Estimates, from a fitted model

For each compound: ML-estimated Debye temperature [K]; ML-estimated volume per atom [Å^3]; ML-estimated melting point [kelvins]; ML-estimated bulk modulus [GPa]
gallium indium tantalum selenide Ga0.8In0.2Ta4Se8 | 220, 21.8, 1600, 86
ZrTiMn | 330, 17.27, 1500, 118
Sr-Pt-Bi compound SrPt2Bi2 (I4/mmm) | 140, 24.5, 1300, 85
Pr2Hf2S7 | 280, 22.0, 1800, 82
La2Co2Sn2C | 270, 20.4, 1400, 91
NdMn4Br8 | 170, 27.4, 960, 24.1
Ba0.92Ni4Sb10.9Sn1.1 | 250, 23.5, 1100, 78
Pnma YGaNi2 | 320, 16.23, 1400, 105
GdSiIr | 280, 18.25, 2100, 144
Y1.98BaDy0.02NiO5 | 390, 13.62, 2200, 132
Pb-Bi-Pd compound Pb1.35Bi0.65Pd | 150, 24.1, 760, 70
Eu2Sb5Os3 | 220, 23.0, 1700, 84
manganese praseodymium nitride MnPr2N3 | 390, 14.36, 1900, 143
RbP2 | 190, 30.3, 890, 15.8
Co2.45Cu0.55V2O8 | 450, 11.35, 1400, 113
CeGe2Mo2C | 350, 16.43, 1900, 155
Sr3Cr2(HfO4)3 | 500, 12.67, 2600, 164
barium platinum nitride BaPt2N2 | 240, 17.32, 1700, 99
ErTi2Ga2.4Si1.6 | 400, 16.88, 1700, 106
Ho-Dy compound Ho0.99Dy0.01 | 190, 31.2, 1700, 40.8
barium iridium silicide BaIrSi3 | 340, 19.23, 1700, 98
V-Fe compound V3Fe2 | 490, 12.43, 1700, 205
indium bismuth selenide InBi4Se8 | 170, 27.9, 980, 42.5
Ce-Ga compound Ce2Ga | 180, 28.2, 1200, 40.3